Properties predicted by machine learning for known or invented materials (not calculations)

Compound & Symmetry & Case & Functional & Remark & Result \\
\hline
Zr4Sr2O & Fd-3m & - & ML-r²SCAN & - & intensity reflection coefficient at 633 nm 52.3 % \\
Al3In3Zn2 & I-4m2 & - & ML-r²SCAN & - & position of the lowest plasmon resonance 12.6 eV \\
Zn3MnS4 & P3m1 & evaluated at temperature T = 300 K & ML-r²SCAN & - & percentage share of four-phonon interactions in the scattering of heat-conducting phonons 22.4 \\
Nd2O3 (0001)/PbSe (110) junction & - & - & ML-r2SCAN+rVV10 with HSE06 band edges & 4f levels left out & conduction band offset ΔEc (positive if lower in PbSe) 2.79 eV \\